Estimates, from a fitted model

Columns: ML-estimated bulk modulus [GPa]; ML-estimated formation energy [eV/atom]
Ag0.6Cs0.4HSO4 25.5 -1.4
Na2SmO3 77 -2.6
ErBi2 59 -0.61
Cs2BaCo4O8 64 -1.7
Se11V9 83 -0.9
SnMo6S7.95Te0.05 83 -0.70
Fe0.87Ti2.13O4 169 -2.8
K3As5O14 63 -1.7
Hf2InB 126 -0.56
FeCoW3O8 173 -1.8
CoMoPO 193 -1.1
ErBiO3 89 -2.6
Fe4Co 162 -0.04
BeMn3Te4 37.5 -0.50
Co3Al 170 -0.25
Pr2Al0.5Si0.56N3.5O5.44 97 -2.2
MnGe0.1Sn0.9 73 -0.09
K0.87Li1.13MgC2O6 57 -2.2
SrMg(SiO3)2 104 -3.3
V3S5 84 -1.1
Tb0.75Er0.25Mn2Ge2 (I4/mmm) 96 -0.54
V0.9215Ta0.0485Sb2 (I4/mcm) 86 -0.17
TaCrGaC 199 -0.38
Mn0.02Co0.98O0.89 182 -1.3
TlHg6Ge9Mo6Se17 28.6 -0.36
cobalt monohydride 196 0.01
BaMg2SiO5 105 -3.3
BaCo2Sb2 56 -0.47
Sc0.4Zr0.4Cl3.6 12.3 -2.0
MgMnSiO5 143 -2.7
ordered HfSn0.5Ge0.5 130 -0.64
Zn0.8Be0.2Te 54 -0.56